ML estimates for possibly hypothetical materials (not simulated directly)

ML-r2SCAN on a learned potential's paths run on hexagonal Pd2AlC (space group P63/mmc), vacancy-mediated Al self-diffusion, path: the easiest finished: migration barrier = 0.87 eV
ML-HSE06 on a learned potential's paths run on rhombohedral SrAl2As2O7 (space group R-3), diffusion of interstitial As, ion charge: 2, path: the easiest finished: migration barrier = 0.78 eV
ML-r2SCAN on a learned potential's paths run on rhombohedral Ba7V4O17 (space group R-3m), vacancy-mediated vanadium self-diffusion, ion charge: 1, path: the easiest finished: migration barrier = 2.08 eV
ML-HSE06 on a learned potential's paths run on tetragonal SrF2 (space group P42/mnm), vacancy-mediated F self-diffusion, ion charge: -1, path: the easiest finished: migration barrier = 0.24 eV
ML-HSE06 on a learned potential's paths run on monoclinic SrTiSi2O7 (space group P21/c), vacancy-mediated Ti self-diffusion, ion charge: 2, path: the easiest finished: migration barrier = 2.28 eV
ML-HSE06 on a learned potential's paths run on Ca3Al6Ga2O15 (space group Pna21), O migration by the vacancy mechanism, charge: -2, path: the easiest finished: migration barrier = 0.84 eV
ML-r2SCAN on a learned potential's paths run on pyrite-type ZnO2, vacancy-mediated Zn self-diffusion, ion charge: 2, path: the easiest finished: migration barrier = 1.42 eV
ML-r2SCAN on a learned potential's paths run on orthorhombic LaBiAl2O6 (space group Imm2), vacancy-mediated O self-diffusion, ion charge: -2, path: the easiest finished: migration barrier = 0.60 eV